Surrogate-model predictions

monoclinic HfO2, Be at a Hf site next to a Li atom at an interstitial site; surrogate HSE06; binding energy (positive if they attract) (Be_Hf(-2) + Li_i(+1) → Be_Hf–Li_i(-1)) 1.81 eV